monolayer MoSSe (S side down) on TiC(100); ML-r²SCAN+rVV10 with HSE06 band edges (remark: this method failed a lab check); electron barrier 0.35 eV
monolayer PtTe2 on ZrSiSe; ML-r²SCAN+rVV10 with HSE06 band edges (remark: this method failed a lab check); electron barrier 0.92 eV
BiOI monolayer/Pt(110) interface; ML-r²SCAN+rVV10 with HSE06 band edges (remark: this method failed a lab check); electron barrier -0.31 eV
monolayer SnSe on PtTe2; ML-r²SCAN+rVV10 with HSE06 band edges (remark: this method failed a lab check); electron barrier 0.93 eV
MoSSe monolayer (S side down)/Cd(0001) interface; ML-r²SCAN+rVV10 with HSE06 band edges (remark: this method failed a lab check); electron barrier 0.17 eV
WSe₂ monolayer/WSi₂(110) interface; ML-r²SCAN+rVV10 with HSE06 band edges (remark: this method failed a lab check); electron barrier 0.63 eV
WSSe monolayer (Se side down)/Ni(111) interface; ML-r²SCAN+rVV10 with HSE06 band edges (remark: this method failed a lab check); electron barrier 0.95 eV
MoTe₂ monolayer/Nb(110) interface; ML-r²SCAN+rVV10 with HSE06 band edges (remark: this method failed a lab check); electron barrier 0.62 eV
SnS monolayer/NbS₂ interface; ML-r²SCAN+rVV10 with HSE06 band edges (remark: this method failed a lab check); electron barrier 1.88 eV
PtSe₂ monolayer/IrO₂(110) interface; ML-r²SCAN+rVV10 with HSE06 band edges (remark: this method failed a lab check); electron barrier 1.06 eV
Bi₂Te₃ monolayer/Td-MoTe₂ interface; ML-r²SCAN+rVV10 with HSE06 band edges (remark: this method failed a lab check); electron barrier -0.20 eV
h-BN monolayer/Nb(100) interface; ML-r²SCAN+rVV10 with HSE06 band edges (remark: this method failed a lab check); electron barrier 1.64 eV
Sb₂Te₃ monolayer/Mo(110) interface; ML-r²SCAN+rVV10 with HSE06 band edges (remark: this method failed a lab check); electron barrier -0.27 eV
monolayer GeS on Mo(110); ML-r²SCAN+rVV10 with HSE06 band edges (remark: this method failed a lab check); electron barrier 1.04 eV
monolayer ZrS2 on NbS2; ML-r²SCAN+rVV10 with HSE06 band edges (remark: this method failed a lab check); electron barrier 1.13 eV
monolayer HfS2 on Zn(10-10); ML-r²SCAN+rVV10 with HSE06 band edges (remark: this method failed a lab check); electron barrier 0.29 eV
BiOBr monolayer/Cd(10-10) interface; ML-r²SCAN+rVV10 with HSE06 band edges (remark: this method failed a lab check); electron barrier -0.39 eV
SnSe₂ monolayer/Bi(01-12) interface; ML-r²SCAN+rVV10 with HSE06 band edges (remark: this method failed a lab check); electron barrier 0.12 eV
MoS₂ monolayer/As(0001) interface; ML-r²SCAN+rVV10 with HSE06 band edges (remark: this method failed a lab check); electron barrier 0.28 eV
ZrNCl monolayer/Td-WTe₂ interface; ML-r²SCAN+rVV10 with HSE06 band edges (remark: this method failed a lab check); electron barrier 0.21 eV
PbI₂ monolayer/HfSiS interface; ML-r²SCAN+rVV10 with HSE06 band edges (remark: this method failed a lab check); electron barrier 0.48 eV
monolayer ZrNCl on W(111); ML-r²SCAN+rVV10 with HSE06 band edges (remark: this method failed a lab check); electron barrier -0.07 eV
PbI₂ monolayer/Zn(10-10) interface; ML-r²SCAN+rVV10 with HSE06 band edges (remark: this method failed a lab check); electron barrier 0.01 eV
InSe monolayer/Ru(10-10) interface; ML-r²SCAN+rVV10 with HSE06 band edges (remark: this method failed a lab check); electron barrier 1.02 eV
GaSe monolayer/NiTe₂ interface; ML-r²SCAN+rVV10 with HSE06 band edges (remark: this method failed a lab check); electron barrier 1.18 eV
BiOBr monolayer/NbC(100) interface; ML-r²SCAN+rVV10 with HSE06 band edges (remark: this method failed a lab check); electron barrier -0.55 eV
BiOCl monolayer/Ti₃C₂Cl₂ interface; ML-r²SCAN+rVV10 with HSE06 band edges (remark: this method failed a lab check); electron barrier -0.02 eV
α-In₂Se₃ monolayer (tetrahedral In down)/Cd(10-10) interface; ML-r²SCAN+rVV10 with HSE06 band edges (remark: this method failed a lab check); electron barrier 0.15 eV
WSSe monolayer (S side down)/TiN(100) interface; ML-r²SCAN+rVV10 with HSE06 band edges (remark: this method failed a lab check); electron barrier 0.13 eV
ZrSe₂ monolayer/TiSe₂ interface; ML-r²SCAN+rVV10 with HSE06 band edges (remark: this method failed a lab check); electron barrier 0.54 eV
monolayer arsenene on HfN(100); ML-r²SCAN+rVV10 with HSE06 band edges (remark: this method failed a lab check); electron barrier 0.44 eV
MoSe₂ monolayer/TiN(110) interface; ML-r²SCAN+rVV10 with HSE06 band edges (remark: this method failed a lab check); electron barrier 0.42 eV